# Values estimated by a neural network for possibly hypothetical materials

* PdSiSe3 (space group C2/m), interstitial H: an ML model of the study of a defect (r²SCAN+rVV10, against HSE06's band edges) (remark: further charges may be stable) defect formation energy at mid-gap under the most favorable growth conditions 1.26 eV
* Fddd BaAu2P4(001) on R-3m Sb2Te2Se(0001): ML-r²SCAN+rVV10 with HSE06 band edges barrier height for holes going from BaAu2P4 to Sb2Te2Se -0.12 eV